compound; symmetry; method; result
Ni17SiZr; Pma2, #28; ML-r²SCAN; average elastic wave velocity vm 3.44 km s⁻¹
InNaP3Pa; F-43m, #216; ML-HSE06+D3; predicted minimum direct energy gap 1.89 eV